Surrogate-model predictions

ML-estimated r2SCAN+rVV10 gives a hafnium oxide (110) [Pca21]/tetragonal potassium tetrafluoroaluminate (001) stack a work of separation of 0.63 J/m².
ML-estimated r2SCAN+rVV10 gives P4/mmm BaNb7O9(001) on F-43m CuCl(100) (remark: this method failed a lab check: work of separation) a work of separation of 0.97 J/m².
ML-estimated r2SCAN+rVV10 predicts that a hexagonal sodium arsenide (10-10)/cubic cuprous oxide (111) stack has a work of separation of 0.92 J/m².
ML-estimated r2SCAN+rVV10 predicts that CuAu(101) on a Zr-terminated calcium zirconate (010) substrate (remark: this method failed a lab check: a work of adhesion's change between two substrates) has a work of separation of 1.18 J/m².
ML-estimated r2SCAN+rVV10 gives a tetragonal zirconium dihydride (101)/cubic indium antimonide (100) stack (remark: this method failed a lab check: work of separation) a work of separation of 1.18 J/m².
ML-estimated r2SCAN+rVV10 predicts that an orthorhombic BiCuS2(100)/rhombohedral RbYS2(0001) stack has a work of separation of 0.41 J/m².
ML-estimated r2SCAN+rVV10 predicts that a tetragonal CuAu(001)/hexagonal potassium bismuthide (0001) stack (remark: this method failed a lab check: work of separation) has a work of separation of 1.15 J/m².
ML-estimated r2SCAN+rVV10 predicts that a cubic thallium hexachloroplatinate (110)/cubic Ca3SnO(110) stack has a work of separation of 1.82 J/m².
ML-estimated r2SCAN+rVV10 gives a cubic silver phosphate (110)/tetragonal PZT 50/50 (100) [perovskite (110)] stack a work of separation of 1.38 J/m².
ML-estimated r2SCAN+rVV10 gives a hexagonal AuSn(0001)/cubic YMg(100) stack a work of separation of 3.52 J/m².
ML-estimated r2SCAN+rVV10 predicts that a cubic aluminum(100)/cubic zinc telluride (100) stack (remark: this method failed a lab check: work of separation) has a work of separation of 0.68 J/m².
ML-estimated r2SCAN+rVV10 gives Cmcm ZrSi2(001) on Fd-3m Ge(111) (remark: this method failed a lab check: work of separation) a work of separation of 1.85 J/m².
ML-estimated r2SCAN+rVV10 gives a cubic scandium trialuminide (100)/cubic scandium monosulfide (100) stack a work of separation of 1.2 J/m².
ML-estimated r2SCAN+rVV10 gives a cubic TmIn3(111)/cubic platinum(111) stack a work of separation of 3.67 J/m².
ML-estimated r2SCAN+rVV10 predicts that titanium nitride (001) on a tungsten disilicide (110) substrate (remark: this method has passed no lab check, and failed one on pairs that react) has a work of separation of 2.02 J/m².
ML-estimated r2SCAN+rVV10 predicts that a trigonal Ni2In3(01-11)/hexagonal vanadium aluminum carbide (0001) stack has a work of separation of 3.2 J/m².
ML-estimated r2SCAN+rVV10 gives a rhombohedral ScAlCO(10-11)/cubic zinc selenide (110) stack a work of separation of 0.95 J/m².
ML-estimated r2SCAN+rVV10 gives a hexagonal niobium nitride (10-10)/cubic germanium telluride (110) stack (remark: this method failed a lab check: work of separation) a work of separation of 0.6 J/m².
ML-estimated r2SCAN+rVV10 predicts that Pnma La2TiO5(001) on Cmc21 HfGeTe4(010) has a work of separation of 0.63 J/m².
ML-estimated r2SCAN+rVV10 gives an orthorhombic dimolybdenum carbide (101)/cubic lanthanum dihydride (111) stack a work of separation of 2.58 J/m².
ML-estimated r2SCAN+rVV10 predicts that a cubic PdCu3(110)/cubic YPt2(110) stack has a work of separation of 3.82 J/m².
ML-estimated r2SCAN+rVV10 gives a monoclinic Hf2Te(001)/orthorhombic zirconium digermanide (001) stack a work of separation of 1.73 J/m².
ML-estimated r2SCAN+rVV10 gives a cubic V3Ge(100)/hexagonal PtSn(10-11) stack a work of separation of 3.37 J/m².
ML-estimated r2SCAN+rVV10 predicts that a cubic MgPd(110)/hexagonal lithium peroxide (10-12) stack (remark: this method failed a lab check: work of separation) has a work of separation of 3.64 J/m².